Machine-learning estimates, not calculations

monoclinic ZrO2, Ba substituting for Zr next to a H_i interstitial / surrogate HSE06 / binding energy of the neutral pair 3.84 eV